Approximate values: calculated results with some random noise added.

For the segregation energy per defect of Cu Σ3(110) twist GB with a V_Cu vacancy (loose site), approximate r2SCAN (Ansatz, relaxing) yields -0.01 eV.
Checked the approximate r2SCAN segregation energy per defect for the Ru (10$\bar{1}$5) GB with V_Ru (loose site) and got -1.17 eV.
Result for a (10$\bar{1}$1) grain boundary in ruthenium with oxygen occupying interstice 2 and replacing the host atom at the compressed site, approximate r2SCAN (VASP, on a learned potential's structure, cutoff ev: 450, mesh ang: 32, semicore: True) level, segregation energy per defect: -1.88 eV.
Our approximate r2SCAN estimate of the segregation energy per defect for a (10$\bar{1}$5) grain boundary in ruthenium with sulfur replacing the host atom at the more open site is about -1.14 eV.
For a Σ11(332) Mo grain boundary with S segregated to interstitial site 1, the segregation energy per defect at the approximate r2SCAN (Ansatz, on a learned potential's structure, mesh ang: 32) level of theory is -2.79 eV.
For the segregation energy per defect for a Σ3(112) rhodium grain boundary with boron segregated to interstitial site 1, the approximate r2SCAN (VASP, on a learned potential's structure, mesh ang: 32) value is -0.71 eV.
The value we adopt for the approximate r2SCAN (Ansatz, on a learned potential's structure, mesh ang: 24, spin orbit: True) segregation energy per defect of a Σ3(112) tungsten grain boundary modeled in a 2-fold supercell with an interstitial carbon impurity at site 1 is about -1.90 eV.
For the W Σ3(112) GB with interstitial H (site 1) and substitutional Si (large-volume site) in a 3× supercell, the segregation energy per defect at the approximate r2SCAN (VASP, on a learned potential's structure, cutoff ev: 450, mesh ang: 32, semicore: True) level of theory is about -0.57 eV.
Entry for a (11$\bar{2}$2) GB in Ru with C and O interstitials at sites 1 and 3 respectively: approximate r2SCAN segregation energy per defect = -0.75 eV.
We report the approximate r2SCAN segregation energy per defect for the Σ3 twist (110) molybdenum grain boundary with an impurity O atom occupying interstice 2 as -1.9 eV.
The approximate r2SCAN (Ansatz, relaxing) value of the segregation energy per defect for a Σ3(111) tungsten grain boundary modeled in a 3-fold supercell with an interstitial boron impurity at site 1 is about -3.6 eV.
With the approximate r2SCAN functional, the segregation energy per defect for the Ir Σ5(210) GB with O inserted into cavity 1 works out to -1.19 eV.
For the segregation energy per defect for the Ru(10$\bar{1}$2) GB with O_Ru at the compressed site, the approximate r2SCAN (VASP, on a learned potential's structure, cutoff ev: 450, mesh ang: 32, semicore: True) value is about -1.73 eV.
